Estimates, from a fitted model

ML-estimated lattice constant c [ångströms]
Zr3Ga (P63/mmc): 5.92
NaCoS2 (R-3m, #166): 19.07
Ge3.72Re1.28Si3 (I4/mcm, #140): 8.62
TmMgYbO4 (R-3m): 14.21
AgH5C2OISb (P31c, #159): 9.14
Ti0.25B2W0.75 (P6/mmm, #191): 4.481
Cu0.04Ca0.96Au1.75P2 (I4/mmm, #139): 12.58
V2Se5 (P6_3/mmc, #194): 8.54
CaZnSb2 (P4/nmm, #129): 10.87
Rh2Se3 (R-3c, #167): 12.68
BaSb4As2O16 (I-42m, #121): 12.58
KCdP (P4/nmm, #129): 7.48